Surrogate-model predictions

With ML-estimated HSE06, we obtain for Fe on Hf's site next to interstitial O in monoclinic HfO2 (P21/c) a binding energy of the complex for Fermi level at the host's own trapped hole's level (energy cost of separating the pair) of -0.12 eV. Calculations on the N_i–Ga_C pair in 4H-carborundum (P63mc) with estimated HSE06 yield a binding energy of the complex for Ga_C[0] + N_i[0] ⇌ (Ga_C-N_i)[0] (energy cost of separating the pair) of 1.21 eV. With ML-HSE06, we obtain for the Cu_i–Se_Si pair in elemental silicon a binding energy of the complex for Se_Si[0] + Cu_i[0] ⇌ (Se_Si-Cu_i)[0] (energy cost of separating the pair) of 0.78 eV. With ML-HSE06, we obtain for the H_i–Y_Ga pair in gallium mononitride (remark: shallow levels aren't counted) a (-1/+1) CTL above the VBM of 2.83 eV.